Machine-learning estimates, not calculations

{"compound": "β-Si3N4", "system": "Be_Si-P_Si complex", "method": "ML-HSE06", "binding energy associated with Be_Si(0) + P_Si(+1) → Be_Si–P_Si(+1) [eV]": 0.4}
{"compound": "zinc-blende AlAs", "system": "nearest-neighbor pair of an extra, interstitial C atom and P on the Al site", "method": "surrogate HSE06", "remark": "shallow levels aren't counted", "depth of the +1/0 level below the CBM [eV]": 1.55}
{"compound": "bixbyite In2O3", "system": "extra Fe atom between lattice sites immediately neighbouring Ga occupying one In site", "method": "ML-predicted HSE06", "remark": "shallow levels aren't counted", "position of the +3/+2 level above the VBM [eV]": 0.91}
{"compound": "HfO2", "space_group": "Pca21", "system": "Sc_Hf-N_i pair", "method": "ML-estimated HSE06", "remark": "shallow levels aren't counted", "transition level below conduction band (-1/-2) [eV]": 3.23}